Surrogate-model predictions

Task: estimate the ML-predicted HSE06 result for interstitial H next to interstitial Li in 4H-SiC (remark: shallow levels aren't counted).
Answer: +2/0 ionization level above the VBM 1.22 eV